These calculated values have been blurred a little, so none is exact

| Crystal | Space group | System | Theory | Remark | Result |
|---|---|---|---|---|---|
| zinc-blende cadmium telluride | - | Cl–As defect pair (Cl_Te–As_Te) | approximate HSE | - | binding energy of the complex (As_Te⁻¹ + Cl_Te⁺¹ → (As_Te-Cl_Te)⁰, positive = bound) 0.58 eV |
| monoclinic hafnium oxide | - | Sr–Ca defect pair (Sr_Hf–Ca_Hf) | approximate HSE | the host may rearrange around Ca_Hf–Sr_Hf(-1); the host may rearrange around Ca_Hf(0) | binding energy of the complex (Ca_Hf⁰ + Sr_Hf⁻¹ → (Ca_Hf-Sr_Hf)⁻¹, positive = bound) 1.08 eV |
| tetragonal tin monoxide | - | vacancy–F defect pair (v_Sn–F_O) | approximate HSE | - | binding energy of the complex (neutral defects, positive = bound) 1.26 eV |
| bixbyite indium oxide | Ia-3 | Ti–Si defect pair (Ti_In–Si_In) | approximate HSE | - | binding energy of the complex (Si_In⁺¹ + Ti_In⁺¹ + h⁺ → (Si_In-Ti_In)⁺³, positive = bound) 0.64 eV |
| wurtzite gallium nitride | P63mc | Sc–Al defect pair (Sc_Ga–Al_Ga) | approximate HSE | - | binding energy of the complex (EF at midgap, positive = bound) 0.04 eV |
| c-silicon | - | interstitial vanadium atom neighboring an Au substitutional | approximate HSE | - | binding energy of the complex (EF at midgap, positive = bound) 1.26 eV |
| C | Fd-3m | interstitial C next to interstitial C | approximate HSE | - | binding energy of the complex (C_i⁻¹ + C_i⁰ → (C_i-C_i)⁻¹, positive = bound) 6.48 eV |
| zinc-blende GaP | F-43m | vacancy of Ga next to a vacancy of P | approximate HSE | v_Ga can rearrange into a lower defect; v_P can rearrange into a lower defect | binding energy of the complex (v_Ga⁻³ + v_P⁺¹ → (v_Ga-v_P)⁻², positive = bound) 2.22 eV |
| β-Ga2O3 | C2/m | Hf on Ga's site next to Li on Ga's site | approximate HSE | - | binding energy of the complex (Hf_Ga⁺¹ + Li_Ga⁰ → (Hf_Ga-Li_Ga)⁺¹, positive = bound) -0.1 eV |
| corundum (alumina) | - | Ti–Mg defect pair (Ti_Al–Mg_Al) | approximate HSE | - | binding energy of the complex (neutral defects, positive = bound) 4.07 eV |
| ordered Hf0.5Zr0.5O2 | Pc | W–Al defect pair (W_Hf–Al_Hf), ordered arrangement of the alloy atoms | approximate HSE | - | binding energy of the complex (Al_Hf⁻¹ + W_Hf⁺¹ → (Al_Hf-W_Hf)⁰, positive = bound) 0.41 eV |
| β-silicon nitride | - | vacancy–Ge defect pair (v_Si–Ge_Si) | approximate HSE | Ge_Si–v_Si(-4) may not be converged; Ge_Si–v_Si can rearrange into a lower defect; v_Si(-4) may not be converged; v_Si can rearrange into a lower defect | binding energy of the complex (Ge_Si⁰ + v_Si⁻⁴ → (Ge_Si-v_Si)⁻⁴, positive = bound) -0.06 eV |
| monoclinic zirconia | P21/c | H–vacancy defect pair (H_i–v_Zr) | approximate HSE | v_Zr can rearrange into a lower defect | binding energy of the complex (v_Zr⁻⁴ + H_i⁺¹ → (v_Zr-H_i)⁻³, positive = bound) 2.14 eV |
| diamond-cubic Ge | Fd-3m | Al on Ge's site next to Al on Ge's site | approximate HSE | - | binding energy of the complex (EF at midgap, positive = bound) -0.1 eV |
| h-BN | P63/mmc | C on N's site next to a vacancy of B | approximate HSE | C_N–v_B(-3) may not be converged; C_N–v_B can rearrange into a lower defect; v_B can rearrange into a lower defect | binding energy of the complex (C_N⁻¹ + v_B⁻² → (C_N-v_B)⁻³, positive = bound) -0.98 eV |
| HfSiO4 | I41/amd | Si on Hf's site next to Ti on Hf's site | approximate HSE | - | binding energy of the complex (neutral defects, positive = bound) 0.92 eV |